Estimated by a model fitted to DFT

Task: estimate the estimated DFT-HSE06 result for N on O's site next to interstitial Cr in monoclinic HfO2 in P21/c.
Answer: E_bind (neutral defects, positive = bound) 2.84 eV